crystal	symmetry	theory	K0 [GPa]
Pd9NiMn3Mg7	Cmmm	ML-r2SCAN	111
Cu2MgS2	P-3m1	ML-r2SCAN	93